Rough figures, taken from calculations and perturbed at random

ZnS, Pd on interstitial sites, q = 0, zinc-blende / approximate r2SCAN / migration barrier (in all three dimensions) 0.11 eV
wurtzite AlN, Ti replacing an Al atom next to interstitial H / approximate HSE06 / transition level above valence band (-1/-2) 4.96 eV
litharge-type SnO, complex of K replacing a Sn atom and a Na_Sn substitution / approximate HSE06 / pair binding energy for a Fermi level at mid-gap -0.37 eV
monoclinic ZrO2, one Ge atom in place of a host Zr atom in the first coordination shell of a vacancy on the Zr sublattice / approximate HSE06 (remark: Ge_Zr–v_Zr(-4) may not be converged; v_Zr can rearrange into a lower defect) / binding energy for E_F pinned at mid-gap 0.51 eV